Estimates for ideal, clean interfaces

According to ML-predicted r²SCAN+rVV10, Hf (10-10) (P6_3/mmc) on top of SmRh (110) (Pm-3m) has an ideal work of separation of 3.4 J/m2.
At the ML-predicted r²SCAN+rVV10 level, Re (10-11) (P6_3/mmc) on top of Bi2O2Se (112) (I4/mmm) (remark: this method failed a lab check: work of separation) shows an ideal work of separation of 2.25 J/m2.
According to ML-predicted r²SCAN+rVV10, WC (10-11) (P-6m2) on top of BaSe3 (001) (P-42_1m) (remark: this method failed a lab check: work of separation) has an ideal work of separation of 2.51 J/m2.
According to ML-predicted r²SCAN+rVV10, Pb (110) (Fm-3m) on top of Nb (100) (Im-3m) has an ideal work of separation of 2.49 J/m2.
At the ML-predicted r²SCAN+rVV10 level, Fm-3m Al(100) on Pmc21 InGaN2(010) [wurtzite (10-10)] (remark: this method failed a lab check: work of separation) shows an ideal work of separation of 2.28 J/m2.
According to ML-predicted r²SCAN+rVV10, Ti (10-11) (P6_3/mmc) on top of BeO (10-10) (P6_3mc) (remark: this method failed a lab check: work of separation) has an ideal work of separation of 1.62 J/m2.
At the ML-predicted r²SCAN+rVV10 level, Fd-3m LaRu2(110) on Cmce BaB2Se6(001) (remark: this method failed a lab check: work of separation) shows an ideal work of separation of 1.93 J/m2.
At the ML-predicted r²SCAN+rVV10 level, Ni3Si (110) (Pm-3m) on top of PtCoO2 (11-20) (R-3m) shows an ideal work of separation of 3.1 J/m2.
At the ML-predicted r²SCAN+rVV10 level, YGe (010) (Cmcm) on top of Mo (111) (Im-3m) shows an ideal work of separation of 3.08 J/m2.
At the ML-predicted r²SCAN+rVV10 level, P63/mmc Hf(0001) on C2/c Pd5B2(100) shows an ideal work of separation of 4.33 J/m2.
At the ML-predicted r²SCAN+rVV10 level, ZnAl2O4 (100) (Fd-3m) on top of HgF2 (100) (Fm-3m) shows an ideal work of separation of 3.44 J/m2.
At the ML-predicted r²SCAN+rVV10 level, La2BiO2 (101) (I4/mmm) on top of Cs2O (0001) (R-3m) (remark: this method failed a lab check: work of separation) shows an ideal work of separation of 0.29 J/m2.
At the ML-predicted r²SCAN+rVV10 level, Pnma NiGe(001) on P63/mcm Nb5N6(10-12) shows an ideal work of separation of 2.11 J/m2.
According to ML-predicted r²SCAN+rVV10, Cmcm SrSn(111) on P63/mmc Ti2GaC(0001) has an ideal work of separation of 2.36 J/m2.
According to ML-predicted r²SCAN+rVV10, La (0001) (P6_3/mmc) on top of Co2AlSi2 (11-20) (P-3m1) has an ideal work of separation of 2.82 J/m2.
At the ML-predicted r²SCAN+rVV10 level, Pd3Sn (111) (Pm-3m) on top of CuAl2 (110) (I4/mcm) shows an ideal work of separation of 3.06 J/m2.
According to ML-predicted r²SCAN+rVV10, the Re (0001)/A-type sesquioxide-type La2O3 (0001) interface (remark: this method failed a lab check: a work of adhesion's change between two substrates) has an ideal work of separation of 1.41 J/m2.
At the ML-predicted r²SCAN+rVV10 level, HoTl (100) (Pm-3m) on top of CaF2 (110) (Fm-3m) (remark: this method failed a lab check: work of separation) shows an ideal work of separation of 1.24 J/m2.
At the ML-predicted r²SCAN+rVV10 level, MgCN2 (01-12) (R-3m) on top of SrY2O4 (001) (Pnma) shows an ideal work of separation of 1.12 J/m2.
According to ML-predicted r²SCAN+rVV10, the Ga (010)/wurtzite-type GaN (11−20) interface (remark: this method failed its lab check) has an ideal work of separation of 1.64 J/m2.
According to ML-predicted r²SCAN+rVV10, NbRh3 (110) (Pm-3m) on top of Sr2GeSe4 (100) (Ama2) (remark: this method failed a lab check: work of separation) has an ideal work of separation of 1.61 J/m2.
According to ML-predicted r²SCAN+rVV10, Ibam V6Si5(110) on P-3m1 Sb2Te(0001) has an ideal work of separation of 1.64 J/m2.
At the ML-predicted r²SCAN+rVV10 level, Mo5Ge3 (100) (I4/mcm) on top of Nb3Se4 (10-10) (P6_3/m) shows an ideal work of separation of 1.67 J/m2.
At the ML-predicted r²SCAN+rVV10 level, IrO2 (101) (P4_2/mnm) on top of TaNi3 (010) (Pmmn) shows an ideal work of separation of 4.55 J/m2.